| Compound | Theory | Remark | Static k value |
|---|---|---|---|
| (Hf₀.₄₆Ti₀.₄₂Zr₀.₁₂)O₂ glass | ML-DFT-r2SCAN | a learned potential made the glass | 23.4 |
| Sr₂₆.₅Ta₁₄.₉O₄₈N₁₀.₅ glass | ML-DFT-r2SCAN | a learned potential made the glass | 13.8 |
| Si-Zr-Ge-B-O glass (cation ratio Si:Zr:Ge:B = 73:15:7:5) | ML-DFT-r2SCAN | a learned potential made the glass | 5.10 |
| Al₃₁.₁Te₁₂.₁O₂₈.₄N₂₈.₄ glass | ML-DFT-r2SCAN | a learned potential made the glass | 13.0 |